Machine-learning estimates, not calculations

## 4H-SiC, pair made of an interstitial Fe atom and a Ta-on-Si substitution
surrogate DFT-HSE06 results
remark: shallow levels aren't counted
trap depth E$_{c}$ − E$_{t}$ (0/−): 0.27 eV